Machine-learning estimates, not calculations

ML-predicted r2SCAN+rVV10 predicts that the Rh(111)/Rb2O(110) interface (remark: this method failed a lab check: work of separation) has an interface separation energy of 1.11 J m-2. ML-predicted r2SCAN+rVV10 predicts that the Cu2CdSiTe4(103)/Cu2CdGeTe4(103) interface has an interface separation energy of 1.22 J m-2. ML-predicted r2SCAN+rVV10 gives a film of Pt3Sn(111) on PbWO4(101) (remark: this method failed a lab check: a work of adhesion's change between two substrates) a work of interfacial separation per unit area of 0.75 J m-2. ML-predicted r2SCAN+rVV10 predicts that R-3m KYS2(10-14) on Pnma LaScO3(111) has an interface separation energy of 1.08 J m-2.